formula & functional & remark & electron barrier [eV] \\
\hline
amorphous Si$_{0.8}$Nb$_{0.2}$O$_{2.1}$/4H-SiC stack & ML-r2SCAN with hybrid band edges & a learned potential made the glass; this method failed a lab check & 1.39 \\
amorphous Sr$_{0.6}$Er$_{0.4}$O$_{0.87}$N$_{0.22}$/4H-SiC stack & ML-r2SCAN with hybrid band edges & a learned potential made the glass; this method failed a lab check; 4f levels left out & -0.52 \\
amorphous V0.5Si0.5O1.64N0.41 on GaN & ML-r2SCAN with hybrid band edges & a learned potential made the glass; this method failed a lab check & 1.40 \\
amorphous Sc$_{0.6}$Sm$_{0.4}$O$_{1.5}$/4H-SiC stack & ML-r2SCAN with hybrid band edges & a learned potential made the glass; this method failed a lab check; 4f levels left out & 0.26 \\
amorphous Si$_{0.8}$Mg$_{0.2}$O$_{1.1}$N$_{0.47}$/GaN stack & ML-r2SCAN with hybrid band edges & a learned potential made the glass; this method failed a lab check & 3.07 \\
amorphous Dy$_{0.8}$Nb$_{0.2}$O$_{1.7}$/1L MoTe$_{2}$ stack & ML-r2SCAN with hybrid band edges & a learned potential made the glass; this method failed a lab check; 4f levels left out & 2.25 \\
amorphous B$_{0.9}$Zr$_{0.1}$O$_{1.13}$N$_{0.28}$/GaN stack & ML-r2SCAN with hybrid band edges & a learned potential made the glass; this method failed a lab check & 3.71 \\
amorphous Si$_{0.7}$P$_{0.3}$O$_{2.15}$/1L WSe$_{2}$ stack & ML-r2SCAN with hybrid band edges & a learned potential made the glass; this method failed a lab check & 2.14 \\